Ba3NbP3O [Pnma] by ML-r2SCAN+rVV10 → hole mass 1.28 m_e
MgZn3Si3Sn6O16 [C2] by ML-DFT-r2SCAN → hole mass 2.56 m_e
Cs2PuCl6 [P-3m1] by ML-r2SCAN+U+rVV10 → hole mass 5.3 m_e
Sr2TaMoO6 [Fm-3m] by ML-r2SCAN+U → hole mass 1.64 m_e
La3Ti3V9O22 [P2/m] by ML-r2SCAN+U → hole mass 8.6 m_e
K7RbNa7AgBr16 [C2/m] by ML-r2SCAN+rVV10 → hole mass 8.1 m_e
CrBrF6 [P2_1] by ML-r2SCAN+rVV10 → hole mass 23.0 m_e
Cs3Ba13Nd3Pd2Se17 [P1] by ML-r2SCAN+rVV10 → hole mass 3.12 m_e
Ag2KPSe4 [P-1] by ML-r2SCAN+rVV10 → hole mass 0.90 m_e
Li2NiO2 [I4/mmm] by ML-r2SCAN+U → hole mass 2.66 m_e
CuTi3(PO4)4 [R3m] by ML-r2SCAN+U → hole mass 15.3 m_e
InGa3As2P2 [C222_1] by ML-DFT-r2SCAN → hole mass 0.40 m_e